Estimated by a model fitted to DFT

Q: What does ML-HSE06 give for Ba on Si's site next to Te on N's site in β-Si3N4 (P63/m) (remark: shallow levels aren't counted)?
A: The transition level ε(−/3−) measured from the VBM is 5.62 eV.

Task: estimate the estimated HSE06 result for a defect pair of a magnesium-for-silicon substitution and a beryllium-for-silicon substitution (Mg_Si–Be_Si) in alpha-quartz silicon(IV) oxide (P3₂21, #154) (remark: shallow levels aren't counted).
Answer: transition level ε(3−/4−) measured from the VBM 5.02 eV

Task: estimate the ML-predicted HSE06 result for a defect pair of a molybdenum-site vacancy and a zirconium-for-molybdenum substitution (V_Mo–Zr_Mo) in 2H-moly disulfide (remark: shallow levels aren't counted).
Answer: transition level ε(0/−) measured from the VBM 0.02 eV

Task: estimate the surrogate HSE06 result for Re on Hf's site next to a vacancy of O in HfO2 (Pca21) (remark: shallow levels aren't counted).
Answer: transition level ε(3−/4−) measured from the VBM 5.53 eV